Surrogate-model predictions

{"compound": "hafnon, HfSiO4", "system": "Ti_Hf substitutional defect and substitutional S on the O site on neighbouring sites", "method": "ML-estimated HSE06", "remark": "shallow levels aren't counted", "thermodynamic 0/-1 level above the valence band [eV]": 3.9}